tetragonal AgPbSeCl in P4/nmm, #129 | ML-r²SCAN | electron effective mass 0.32 m₀
amorphous hafnium germanium oxide (Ge/(Hf+Ge) = 0.02) | ML-r²SCAN (remark: a learned potential made the glass) | DC dielectric constant 19.0
Y2Ag3Pt in Pmm2 | ML-r²SCAN | G 22.4 GPa
tetragonal praseodymium zirconium chloride PrZrCl₇ in P4₂/mmc, #131 | ML-r2SCAN+rVV10 (remark: 4f levels left out) | estimated electronic band gap 3.33 eV
monoclinic Mo₂SiO₇(100) surface in P2₁, #4 | ML-r²SCAN | ionization energy 6.38 eV
non-crystalline germanium-tellurium-selenium (23 at.% Ge, 17 at.% Te and 60 at.% Se) | ML-r2SCAN with HSE06's shift (remark: a learned potential made the glass; this method failed a lab check) | estimated Tauc bandgap E_g 1.37 eV
Cr-doped Ir at 450 K | ML-r²SCAN | grain-boundary segregation free energy ΔG_seg -0.13 eV
LaRu2As2 in I4/mmm, (001) surface | ML-r²SCAN | WF 2.12 eV